At the ML-DFT (r2SCAN) level, a neutral Zr vacancy in ZrW6Ge6 (P6/mmm) (Zr-rich) shows a defect formation energy of 2.33 eV.
According to ML-r2SCAN with hybrid band edges, the GaSb–a-Tm0.8Ta0.2O1.7 interface (remark: a learned potential made the glass; this method failed a lab check; 4f levels left out) has a conduction band discontinuity (insulator relative to the semiconductor) of 2.27 eV.
According to ML-hybrid DFT (HSE06), ScPd4C2N (#166) has a predicted bandgap of 0.00 eV.
At the ML-r2SCAN+rVV10 with HSE06 band edges level, the BaTe(100)/Si(100) interface shows a ΔEv (film relative to the substrate) of -1.02 eV.
According to ML-DFT (r2SCAN), Fe3Mg (#116) has an average linear thermal expansion coefficient at 300 K of 13.8 ppm/K.
At the ML-r2SCAN+rVV10 level, SrNiF6(11-20)/KNbO3(100), fit 2 (remark: this method failed a lab check) shows a work per unit area to separate the interface into two free surfaces of 0.70 J m-2.
At the ML-DFT (r2SCAN) level, a-HfSiO4 with a crystalline MoBi metal gate (remark: a learned potential made the glass; this method failed a lab check) shows an effective work function of 4.32 eV.
According to ML-DFT (r2SCAN), Sr11Zr2Tl10 (#14) has a predicted bandgap of 0.00 eV.